Surrogate-model predictions

Crystal; Space group; Case; Method; Remark; Result
hexagonal gallium(III) nitride; -; lithium-nitrogen pair (Li_{Ga}–N_{i}); ML-estimated HSE06 hybrid DFT; shallow levels aren't counted; transition level above valence band (+1/0) 1.39 eV
cubic diamond (carbon); -; sodium-oxygen pair (Na_{C}–O_{C}); ML-predicted HSE06 hybrid DFT; shallow levels aren't counted; transition level above valence band (0/-1) 2.02 eV
α-quartz silicon dioxide; P3221, #154; lutetium-vacancy pair (Lu_{Si}–V_{Si}); ML-estimated HSE06 hybrid DFT; shallow levels aren't counted; transition level above valence band (+1/0) 1.23 eV
ferroelectric orthorhombic hafnium dioxide; -; fluorine-nickel pair (F_{O}–Ni_{i}); ML-predicted HSE06 hybrid DFT; shallow levels aren't counted; transition level above valence band (+3/+2) 2.16 eV
beta-silicon nitride; P63/m, #176; zinc-iron pair (Zn_{Si}–Fe_{i}); estimated HSE06 hybrid DFT; shallow levels aren't counted; transition level above valence band (-1/-2) 4.59 eV
wurtzite zinc(II) oxide; -; gallium-molybdenum pair (Ga_{Zn}–Mo_{Zn}); ML-estimated HSE06 hybrid DFT; shallow levels aren't counted; transition level above valence band (+3/+2) 1.43 eV
sapphire (aluminium oxide); -; potassium-silicon pair (K_{Al}–Si_{Al}); surrogate HSE06 hybrid DFT; shallow levels aren't counted; transition level above valence band (+1/0) 1.34 eV
4H-silicon carbide; -; arsenic-beryllium pair (As_{Si}–Be_{i}); ML-predicted HSE06 hybrid DFT; shallow levels aren't counted; transition level above valence band (+3/+1) 1.32 eV
h-boron nitride; P63/mmc, #194; beryllium-zirconium pair (Be_{B}–Zr_{B}); ML-HSE06 hybrid DFT; shallow levels aren't counted; transition level above valence band (0/-1) 4.64 eV
rutile titania; P42/mnm, #136; lanthanum-rhenium pair (La_{Ti}–Re_{Ti}); surrogate HSE06 hybrid DFT; shallow levels aren't counted; transition level above valence band (-1/-2) 3.34 eV
antiferrodistortive strontium titanium oxide; -; calcium-manganese pair (Ca_{Ti}–Mn_{Sr}); ML-HSE06 hybrid DFT; shallow levels aren't counted; transition level above valence band (-1/-2) 1.34 eV
cubic scandium(III) oxide; Ia-3, #206; phosphorus-rhenium pair (P_{Sc}–Re_{Sc}); ML-HSE06 hybrid DFT; shallow levels aren't counted; transition level above valence band (-3/-4) 5.47 eV
cubic Cu2O (dicopper oxide); Pn-3m, #224; hafnium-sodium pair (Hf_{Cu}–Na_{Cu}); ML-HSE06 hybrid DFT; shallow levels aren't counted; transition level above valence band (0/-1) 2.01 eV
zinc blende gallium(III) phosphide; -; hafnium-sodium pair (Hf_{Ga}–Na_{Ga}); ML-estimated HSE06 hybrid DFT; shallow levels aren't counted; transition level above valence band (0/-1) 0.28 eV
zinc blende indium(III) phosphide; -; lithium-nitrogen pair (Li_{In}–N_{P}); ML-estimated HSE06 hybrid DFT; shallow levels aren't counted; transition level above valence band (-1/-2) 0.39 eV
monoclinic ZrO2; P21/c; interstitial Cl next to interstitial Mn; surrogate HSE06 hybrid DFT; shallow levels aren't counted; transition level above valence band (+3/+2) 1.97 eV
2H-tungsten diselenide; -; nickel-sulfur pair (Ni_{W}–S_{Se}); ML-predicted HSE06 hybrid DFT; shallow levels aren't counted; transition level above valence band (0/-1) 0.61 eV
cubic MgO (magnesia); Fm-3m, #225; gallium-germanium pair (Ga_{O}–Ge_{Mg}); ML-predicted HSE06 hybrid DFT; shallow levels aren't counted; transition level above valence band (+3/+2) 2.02 eV
bixbyite indium sesquioxide; Ia-3, #206; chlorine-molybdenum pair (Cl_{O}–Mo_{In}); ML-estimated HSE06 hybrid DFT; shallow levels aren't counted; transition level above valence band (+4/+3) 1.24 eV
hexagonal La2O3; P-3m1; Lu on La's site next to interstitial Ni; surrogate HSE06 hybrid DFT; shallow levels aren't counted; transition level above valence band (+2/+1) 2.29 eV
w-aluminum nitride; -; nickel-tungsten pair (Ni_{Al}–W_{Al}); surrogate HSE06 hybrid DFT; shallow levels aren't counted; transition level above valence band (+1/0) 2.96 eV
zinc-blende GaAs; F-43m; Mo on Ga's site next to interstitial H; ML-HSE06 hybrid DFT; shallow levels aren't counted; transition level above valence band (0/-1) 1.17 eV
diamond cubic silicon; Fd-3m, #227; vacancy-chromium pair (V_{Si}–Cr_{i}); ML-estimated HSE06 hybrid DFT; shallow levels aren't counted; transition level above valence band (+1/0) 0.27 eV
monoclinic HfZrO4 (HZO); Pc, #7; tungsten-chromium pair (W_{Hf}–Cr_{i}), an ordered alloy; ML-HSE06 hybrid DFT; shallow levels aren't counted; transition level above valence band (0/-1) 4.49 eV